Values estimated by a neural network for real and hypothetical materials.

an ML model of a dielectric-dependent hybrid with spin–orbit coupling run on BaTi0.5Ge0.5O3/La0.5Y0.5Al0.25Sc0.75O3 interface, (001) orientation, at the in-plane lattice constant of LaInO3 (remark: this method failed a lab check) finished: valence-band offset (BaTi0.5Ge0.5O3 minus La0.5Y0.5Al0.25Sc0.75O3) = 0.2 eV
an ML model of a dielectric-dependent hybrid with spin–orbit coupling run on PbHfO3/SrHfO3 interface, (001) orientation, at the in-plane lattice constant of SrTiO3 (remark: this method failed a lab check) finished: valence-band offset (PbHfO3 minus SrHfO3) = 1.3 eV
an ML model of a dielectric-dependent hybrid with spin–orbit coupling run on LaGa0.5Lu0.5O3/KNbO3 interface, (001) orientation, at the in-plane lattice constant of GdScO3 (remark: this method failed a lab check) finished: valence-band offset (LaGa0.5Lu0.5O3 minus KNbO3) = 0.2 eV
an ML model of a dielectric-dependent hybrid with spin–orbit coupling run on KNb0.75Sb0.25O3/KNbO3 interface, (001) orientation, at the in-plane lattice constant of AgTaO3 (remark: this method failed a lab check) finished: valence-band offset (KNb0.75Sb0.25O3 minus KNbO3) = -0.2 eV
an ML model of a dielectric-dependent hybrid with spin–orbit coupling run on β-Ga2O3/β-Al1.5Ga0.5O3 on β-In0.25Ga1.75O3(010) (remark: this method failed a lab check) finished: valence-band offset (β-Ga2O3 minus β-Al1.5Ga0.5O3) = 0.2 eV
an ML model of a dielectric-dependent hybrid with spin–orbit coupling run on NaSbO3/CaSn0.25Ti0.75O3 interface, (001) orientation, at the in-plane lattice constant of SrTiO3 (remark: this method failed a lab check) finished: valence-band offset (NaSbO3 minus CaSn0.25Ti0.75O3) = -0.7 eV
an ML model of a dielectric-dependent hybrid with spin–orbit coupling run on β-Al0.75In0.25GaO3/β-Al0.5In0.25Ga1.25O3 interface, (010) orientation, at the in-plane lattice constant of β-Al1.25Ga0.75O3 (remark: this method failed a lab check) finished: valence-band offset (β-Al0.75In0.25GaO3 minus β-Al0.5In0.25Ga1.25O3) = -0.1 eV
an ML model of a dielectric-dependent hybrid with spin–orbit coupling run on LaAl0.75Lu0.25O3/KTa0.5Sb0.5O3 on LaAl0.5Y0.5O3(001) (remark: this method failed a lab check) finished: valence-band offset (LaAl0.75Lu0.25O3 minus KTa0.5Sb0.5O3) = 0.5 eV
an ML model of a dielectric-dependent hybrid with spin–orbit coupling run on NaTa0.25Sb0.75O3/K0.5Na0.5Ta0.5Sb0.5O3 interface, (001) orientation, at the in-plane lattice constant of SrZr0.25Ti0.75O3 (remark: this method failed a lab check) finished: valence-band offset (NaTa0.25Sb0.75O3 minus K0.5Na0.5Ta0.5Sb0.5O3) = 0.0 eV
an ML model of a dielectric-dependent hybrid with spin–orbit coupling run on CaSnO3/CaHfO3 on LaAlO3(001) (remark: this method failed a lab check) finished: valence-band offset (CaSnO3 minus CaHfO3) = -0.5 eV
an ML model of a dielectric-dependent hybrid with spin–orbit coupling run on PbHf0.25Sn0.75O3/YInO3 interface, (001) orientation, at the in-plane lattice constant of NaNbO3 (remark: this method failed a lab check) finished: valence-band offset (PbHf0.25Sn0.75O3 minus YInO3) = 0.4 eV
an ML model of a dielectric-dependent hybrid with spin–orbit coupling run on β-Al0.5In0.5GaO3/β-Al1.5Ga0.5O3 on β-Ga2O3(−201) (remark: this method failed a lab check) finished: valence-band offset (β-Al0.5In0.5GaO3 minus β-Al1.5Ga0.5O3) = 0.8 eV
an ML model of a dielectric-dependent hybrid with spin–orbit coupling run on β-Al0.75In0.25GaO3/β-Al0.75Ga1.25O3 interface, (−201) orientation, at the in-plane lattice constant of β-Al0.5Ga1.5O3 (remark: this method failed a lab check) finished: valence-band offset (β-Al0.75In0.25GaO3 minus β-Al0.75Ga1.25O3) = 0.2 eV
an ML model of a dielectric-dependent hybrid with spin–orbit coupling run on β-Al0.75In0.5Ga0.75O3/β-Al0.75Ga1.25O3 interface, (001) orientation, at the in-plane lattice constant of β-AlGaO3 (remark: this method failed a lab check) finished: valence-band offset (β-Al0.75In0.5Ga0.75O3 minus β-Al0.75Ga1.25O3) = 0.3 eV
an ML model of a dielectric-dependent hybrid with spin–orbit coupling run on β-Al0.75In0.25GaO3/β-Al0.75In0.5Ga0.75O3 interface, (010) orientation, at the in-plane lattice constant of β-Ga2O3 (remark: this method failed a lab check) finished: valence-band offset (β-Al0.75In0.25GaO3 minus β-Al0.75In0.5Ga0.75O3) = 0.0 eV
an ML model of a dielectric-dependent hybrid with spin–orbit coupling run on β-Al0.75Ga1.25O3/β-Al1.25Ga0.75O3 on β-Al0.5In0.25Ga1.25O3(010) (remark: this method failed a lab check) finished: valence-band offset (β-Al0.75Ga1.25O3 minus β-Al1.25Ga0.75O3) = 0.1 eV
an ML model of a dielectric-dependent hybrid with spin–orbit coupling run on Sr0.5Pb0.5SnO3/SrZrO3 on SrZr0.25Sn0.75O3(001) (remark: this method failed a lab check) finished: valence-band offset (Sr0.5Pb0.5SnO3 minus SrZrO3) = 0.9 eV
an ML model of a dielectric-dependent hybrid with spin–orbit coupling run on β-Al0.5Ga1.5O3/β-Al0.75In0.25GaO3 interface, (001) orientation, at the in-plane lattice constant of β-Al0.25In0.25Ga1.5O3 (remark: this method failed a lab check) finished: valence-band offset (β-Al0.5Ga1.5O3 minus β-Al0.75In0.25GaO3) = 0.1 eV
an ML model of a dielectric-dependent hybrid with spin–orbit coupling run on KTaO3/NaSbO3 interface, (001) orientation, at the in-plane lattice constant of KTaO3 (remark: this method failed a lab check) finished: valence-band offset (KTaO3 minus NaSbO3) = 0.3 eV
an ML model of a dielectric-dependent hybrid with spin–orbit coupling run on BaSn0.5Ti0.5O3/Ba0.5Sr0.5HfO3 interface, (001) orientation, at the in-plane lattice constant of SrTiO3 (remark: this method failed a lab check) finished: valence-band offset (BaSn0.5Ti0.5O3 minus Ba0.5Sr0.5HfO3) = 0.1 eV
an ML model of a dielectric-dependent hybrid with spin–orbit coupling run on La0.5Bi0.5Al0.75Sc0.25O3/NaTa0.5Nb0.5O3 on SrTiO3(001) (remark: this method failed a lab check) finished: valence-band offset (La0.5Bi0.5Al0.75Sc0.25O3 minus NaTa0.5Nb0.5O3) = 0.4 eV
an ML model of a dielectric-dependent hybrid with spin–orbit coupling run on β-AlGaO3/β-Ga2O3 interface, (001) orientation, at the in-plane lattice constant of β-AlIn0.25Ga0.75O3 (remark: this method failed a lab check) finished: valence-band offset (β-AlGaO3 minus β-Ga2O3) = -0.1 eV
an ML model of a dielectric-dependent hybrid with spin–orbit coupling run on Ba0.5Sr0.5Zr0.5Hf0.5O3/AgTa0.5Nb0.5O3 interface, (001) orientation, at the in-plane lattice constant of PbSnO3 (remark: this method failed a lab check) finished: valence-band offset (Ba0.5Sr0.5Zr0.5Hf0.5O3 minus AgTa0.5Nb0.5O3) = -1.1 eV
an ML model of a dielectric-dependent hybrid with spin–orbit coupling run on Ba0.5Ca0.5Hf0.25Ti0.75O3/BaTiO3 interface, (001) orientation, at the in-plane lattice constant of CaZr0.5Ge0.5O3 (remark: this method failed a lab check) finished: valence-band offset (Ba0.5Ca0.5Hf0.25Ti0.75O3 minus BaTiO3) = -0.4 eV
an ML model of a dielectric-dependent hybrid with spin–orbit coupling run on β-Al1.25Ga0.75O3/β-Al0.5Ga1.5O3 interface, (001) orientation, at the in-plane lattice constant of β-Ga2O3 (remark: this method failed a lab check) finished: valence-band offset (β-Al1.25Ga0.75O3 minus β-Al0.5Ga1.5O3) = -0.2 eV
an ML model of a dielectric-dependent hybrid with spin–orbit coupling run on PbSnO3/KNbO3 interface, (001) orientation, at the in-plane lattice constant of LSAT (remark: this method failed a lab check) finished: valence-band offset (PbSnO3 minus KNbO3) = 0.7 eV
an ML model of a dielectric-dependent hybrid with spin–orbit coupling run on BaTiO3/LaGa0.5In0.5O3 on LaScO3(001) (remark: this method failed a lab check) finished: valence-band offset (BaTiO3 minus LaGa0.5In0.5O3) = 0.4 eV
an ML model of a dielectric-dependent hybrid with spin–orbit coupling run on Ba0.5Ca0.5SnO3/SrHf0.25Ti0.75O3 on La0.5Y0.5ScO3(001) (remark: this method failed a lab check) finished: valence-band offset (Ba0.5Ca0.5SnO3 minus SrHf0.25Ti0.75O3) = -0.8 eV
an ML model of a dielectric-dependent hybrid with spin–orbit coupling run on Sr0.5Pb0.5Hf0.25Sn0.75O3/KTaO3 interface, (001) orientation, at the in-plane lattice constant of LSAT (remark: this method failed a lab check) finished: valence-band offset (Sr0.5Pb0.5Hf0.25Sn0.75O3 minus KTaO3) = 1.0 eV
an ML model of a dielectric-dependent hybrid with spin–orbit coupling run on β-Al0.5Ga1.5O3/β-Al1.5In0.5O3 on β-Al0.75Ga1.25O3(001) (remark: this method failed a lab check) finished: valence-band offset (β-Al0.5Ga1.5O3 minus β-Al1.5In0.5O3) = 0.2 eV
an ML model of a dielectric-dependent hybrid with spin–orbit coupling run on β-Al0.5In0.25Ga1.25O3/β-Al1.5Ga0.5O3 interface, (001) orientation, at the in-plane lattice constant of β-Ga2O3 (remark: this method failed a lab check) finished: valence-band offset (β-Al0.5In0.25Ga1.25O3 minus β-Al1.5Ga0.5O3) = 0.3 eV
an ML model of a dielectric-dependent hybrid with spin–orbit coupling run on K0.5Ag0.5TaO3/PbZr0.25Ge0.75O3 on BaSn0.5Ge0.5O3(001) (remark: this method failed a lab check) finished: valence-band offset (K0.5Ag0.5TaO3 minus PbZr0.25Ge0.75O3) = -0.6 eV